# Approximate values from a learned model for possibly hypothetical materials

Compound	Symmetry	Case	Method	Remark	Result
GeMnTi$_6$	R3m	-	ML-r2SCAN	-	unscreened plasma frequency 1.87 eV
Na2In2SeS3	C2	-	ML-r²SCAN+rVV10	-	effective mass of electrons 0.28 mₑ
HfNa$_2$Te$_3$ (10$\bar{1}$)	C2/m	-	ML-r²SCAN+rVV10	-	valence band maximum below the vacuum level 5.07 eV
BeAl$_2$O$_4$ (100) covered by Pt$_3$Sn (111)	-	-	ML-r²SCAN+rVV10 with HSE06 band edges	-	n-type Schottky barrier height 5.57 eV
GaN$_8$Pb$_7$Ti$_{22}$ (113)	C2/m	-	ML-r2SCAN	-	γ$_{surf}$ 1.38 J/m^2
gallium selenide	R3m	point defect I$_\text{Se}$	ML-HSE06	further charges may be stable	(0/+) defect level above the top of the valence band 1.35 eV
Ag$_5$Fe (001)	C2/m	-	an ML model of the study of adsorption in HSE06+D4 (starting from r²SCAN's structures)	-	E$_{ads}$ of CO (HSE06+D4) -0.53 eV
AsO$_8$VY$_2$	I$\bar{4}$m2	-	ML-r2SCAN	-	ΔE$_f$ -2.96 eV per atom
ZnAl$_2$S$_4$ (110)/BaCu$_2$Se$_2$ (100) junction	-	-	ML-r²SCAN+rVV10 with HSE06 band edges	-	VBM of ZnAl$_2$S$_4$ relative to BaCu$_2$Se$_2$ -1.84 eV
GaInO$_3$	I4/mcm	-	ML-r2SCAN	-	clamped-ion dielectric permittivity ε(∞) 4.38
amorphous ZrO$_2$ covered by LuZr	-	-	ML-r2SCAN	a learned potential made the glass	unrelaxed work of separation 4.50 J/m^2
BiRhY$_2$ (10$\bar{2}$)	P2$_1$/m	-	ML-RPBE	-	carbon adsorption energy calculated with the RPBE functional 2.32 eV